Machine-learning estimates, not calculations

1. monoclinic CuAl(001)/2H-AgAlO2(10-10) stack: ML-predicted r2SCAN+rVV10 (remark: this method failed a lab check: work of separation) work of separation 1.81 J/m²
2. half-Heusler TmNiSb(110)/rhombohedral MgPSe3(0001) stack: ML-predicted r2SCAN+rVV10 work of separation 1 J/m²
3. P-31m PbSb2O6(10-11) on R3m InSe(0001): ML-predicted r2SCAN+rVV10 work of separation 0.32 J/m²
4. L12 Ni3Si(110)/perovskite Ti3AlN(110) stack: ML-predicted r2SCAN+rVV10 work of separation 5.58 J/m²
5. cubic TiC(100)/monoclinic Nb2Se(001) stack: ML-predicted r2SCAN+rVV10 work of separation 1.34 J/m²
6. L12 VIr3(111)/InSe(0001) (P6_3/mmc) stack: ML-predicted r2SCAN+rVV10 (remark: this method failed a lab check: work of separation) work of separation 1.07 J/m²
7. tetragonal NbTe4(111)/TiSi2(001) (Fddd) stack: ML-predicted r2SCAN+rVV10 work of separation 1.47 J/m²
8. cubic ZrIr3(111)/fcc Pt(111) stack: ML-predicted r2SCAN+rVV10 work of separation 5.23 J/m²
9. hcp Tl(10-10)/hexagonal MgTe(10-10) stack: ML-predicted r2SCAN+rVV10 (remark: this method failed a lab check: work of separation) work of separation 0.44 J/m²
10. Ta(110) deposited on rock salt-type SrO(001): ML-predicted r2SCAN+rVV10 (remark: this method failed a lab check: a work of adhesion's change between two substrates) work of separation 1.29 J/m²
11. Pb(111) deposited on MnP-type PdSi(011): ML-predicted r2SCAN+rVV10 (remark: this method has passed no lab check, and failed one on pairs that react) work of separation 1.39 J/m²
12. tetragonal Ta3B2(111)/tetragonal MgSiAs2(110) stack: ML-predicted r2SCAN+rVV10 (remark: this method failed a lab check: work of separation) work of separation 2.76 J/m²
13. orthorhombic CuTe(001)/tetragonal Sn(110) stack: ML-predicted r2SCAN+rVV10 work of separation 0.57 J/m²
14. tetragonal Zr2Si(001)/monoclinic TiO(20-1) stack: ML-predicted r2SCAN+rVV10 work of separation 3.17 J/m²
15. cubic Ir(111)/β-W(111) stack: ML-predicted r2SCAN+rVV10 work of separation 6.41 J/m²
16. orthorhombic Sb2S3(100)/perovskite LaRhO3(100) stack: ML-predicted r2SCAN+rVV10 work of separation 1.05 J/m²
17. hexagonal PtSb(10-10)/trigonal La2O2Se(0001) stack: ML-predicted r2SCAN+rVV10 (remark: this method failed a lab check: work of separation) work of separation 0.48 J/m²
18. Fm-3m Ir(111) on Imm2 Cu2GeTe3(121): ML-predicted r2SCAN+rVV10 work of separation 2.6 J/m²
19. cubic PtSn2(111)/rhombohedral RbSmS2(10-14) stack: ML-predicted r2SCAN+rVV10 (remark: this method failed a lab check: work of separation) work of separation 0.58 J/m²
20. orthorhombic BiInO3(100)/hexagonal MoSe2(0001) stack: ML-predicted r2SCAN+rVV10 work of separation 0.4 J/m²
21. hexagonal NbB2(0001)/tetragonal SnO2(100) stack: ML-predicted r2SCAN+rVV10 (remark: this method failed a lab check: work of separation) work of separation 4.24 J/m²
22. cubic ScAl3(110)/rhombohedral KLaTe2(10-14) stack: ML-predicted r2SCAN+rVV10 (remark: this method failed a lab check: work of separation) work of separation 0.69 J/m²
23. I4/mmm In(110) on P63/mmc Ru(0001): ML-predicted r2SCAN+rVV10 work of separation 2.87 J/m²
24. tetragonal Ni2B(110)/monoclinic ZrTe3(10-1) stack: ML-predicted r2SCAN+rVV10 work of separation 2.34 J/m²
25. Fm-3m Ag(110) on P-3m1 Nd2O3(01-11): ML-predicted r2SCAN+rVV10 (remark: this method failed a lab check: work of separation) work of separation 0.87 J/m²
26. hexagonal Pt2Si3(0001)/tetragonal InGaP2(100) [zincblende (110)] stack: ML-predicted r2SCAN+rVV10 (remark: this method failed a lab check: work of separation) work of separation 1.29 J/m²
27. D88 Ti5Si3(10-10)/pyrochlore Gd2Ti2O7(110) stack: ML-predicted r2SCAN+rVV10 (remark: this method failed a lab check: work of separation) work of separation 2.33 J/m²
28. FeB-type ZrGe(001)/face-centered cubic Ag(100) stack: ML-predicted r2SCAN+rVV10 work of separation 1.86 J/m²
29. tetragonal TaO2(100)/hexagonal Pt2B(10-10) stack: ML-predicted r2SCAN+rVV10 work of separation 1.78 J/m²
30. CsCl-type NdZn(111)/hexagonal LaZn5(0001) stack: ML-predicted r2SCAN+rVV10 work of separation 2.78 J/m²
31. Li(110) on ZnO(11−20) (wurtzite structure): ML-predicted r2SCAN+rVV10 (remark: this method failed a lab check: a work of adhesion's change between two substrates) work of separation 1.85 J/m²
32. hexagonal Mo2GaC(0001)/orthorhombic YGe3(001) stack: ML-predicted r2SCAN+rVV10 work of separation 3.73 J/m²